{"compound": "RuB2 on SiGe(110)", "method": "ML-r²SCAN", "interfacial energy per unit area (γ_int) [J/m²]": 1.13}
{"compound": "Nb3Te/diamond(111) Schottky junction", "method": "ML-r²SCAN", "interfacial energy per unit area (γ_int) [J/m²]": 3.09}
{"compound": "AuAl2/AlN(000-1) Schottky junction", "method": "ML-r²SCAN", "interfacial energy per unit area (γ_int) [J/m²]": 1.94}
{"compound": "TiIr/GaP(110) Schottky junction", "method": "ML-r²SCAN", "interfacial energy per unit area (γ_int) [J/m²]": 0.60}
{"compound": "V3Ir/AlGaSb2(110) Schottky junction", "method": "ML-r²SCAN", "interfacial energy per unit area (γ_int) [J/m²]": 1.11}
{"compound": "Er5Si3/CdTe(001) Schottky junction", "method": "ML-r²SCAN", "interfacial energy per unit area (γ_int) [J/m²]": -0.52}
{"compound": "RuAl/AlN(0001) Schottky junction", "method": "ML-r²SCAN", "interfacial energy per unit area (γ_int) [J/m²]": 2.54}
{"compound": "V3Pt/In2AsP(001) Schottky junction", "method": "ML-r²SCAN", "interfacial energy per unit area (γ_int) [J/m²]": 0.68}
{"compound": "TaN/SiGe(001) Schottky junction", "method": "ML-r²SCAN", "interfacial energy per unit area (γ_int) [J/m²]": -0.42}
{"compound": "ZrRu2/β-Ga2O3(100) Schottky junction", "method": "ML-r²SCAN", "interfacial energy per unit area (γ_int) [J/m²]": -1.29}
{"compound": "V3Ge/4H-SiC(000-1) Schottky junction", "method": "ML-r²SCAN", "interfacial energy per unit area (γ_int) [J/m²]": 1.85}
{"compound": "ErAu2/ZnS(001) Schottky junction", "method": "ML-r²SCAN", "interfacial energy per unit area (γ_int) [J/m²]": -0.35}
{"compound": "YGa on GaN(000-1)", "method": "ML-r²SCAN", "interfacial energy per unit area (γ_int) [J/m²]": 0.74}
{"compound": "W on O-terminated diamond(111)", "method": "ML-r²SCAN", "interfacial energy per unit area (γ_int) [J/m²]": -3.36}
{"compound": "Ni3Sn4/GaP(001) Schottky junction", "method": "ML-r²SCAN", "interfacial energy per unit area (γ_int) [J/m²]": 0.95}
{"compound": "TaPt3/Si(001) Schottky junction, with Ge segregation", "method": "ML-r²SCAN", "interfacial energy per unit area (γ_int) [J/m²]": 0.40}
{"compound": "La2Sn5 on Ge(111)", "method": "ML-r²SCAN", "interfacial energy per unit area (γ_int) [J/m²]": 0.13}
{"compound": "Zr2Ag/SiGe(110) Schottky junction", "method": "ML-r²SCAN", "interfacial energy per unit area (γ_int) [J/m²]": -1.03}
{"compound": "Nb3Au2/AlSb(110) Schottky junction", "method": "ML-r²SCAN", "interfacial energy per unit area (γ_int) [J/m²]": 0.70}
{"compound": "C49-TiSi2/GaSb(001) Schottky junction", "method": "ML-r²SCAN", "interfacial energy per unit area (γ_int) [J/m²]": 1.06}
{"compound": "Ca/InAlAs2(110) Schottky junction", "method": "ML-r²SCAN", "interfacial energy per unit area (γ_int) [J/m²]": -2.92}
{"compound": "TiN on Ge(110)", "method": "ML-r²SCAN", "interfacial energy per unit area (γ_int) [J/m²]": 1.91}
{"compound": "PtSn4/Si(111) Schottky junction, with Ge segregation", "method": "ML-r²SCAN", "interfacial energy per unit area (γ_int) [J/m²]": 0.58}
{"compound": "Ta3B4/4H-SiC(0001) Schottky junction", "method": "ML-r²SCAN", "interfacial energy per unit area (γ_int) [J/m²]": 2.19}
{"compound": "ZrC/diamond(110) Schottky junction", "method": "ML-r²SCAN", "interfacial energy per unit area (γ_int) [J/m²]": 4.44}
{"compound": "Pd2Ge/AlSb(110) Schottky junction", "method": "ML-r²SCAN", "interfacial energy per unit area (γ_int) [J/m²]": 0.31}
{"compound": "Ru on AlP(001)", "method": "ML-r²SCAN", "interfacial energy per unit area (γ_int) [J/m²]": 1.23}
{"compound": "YPb2/Si(001) Schottky junction, with Mo segregation", "method": "ML-r²SCAN", "interfacial energy per unit area (γ_int) [J/m²]": 0.63}
{"compound": "VPt2/SiGe(110) Schottky junction", "method": "ML-r²SCAN", "interfacial energy per unit area (γ_int) [J/m²]": -0.19}
{"compound": "ErSi/CdZnTe2(001) Schottky junction", "method": "ML-r²SCAN", "interfacial energy per unit area (γ_int) [J/m²]": -0.12}
{"compound": "ScSi/ZnTe(001) Schottky junction", "method": "ML-r²SCAN", "interfacial energy per unit area (γ_int) [J/m²]": 0.04}
{"compound": "Pd3P/AlP(001) Schottky junction", "method": "ML-r²SCAN", "interfacial energy per unit area (γ_int) [J/m²]": 0.68}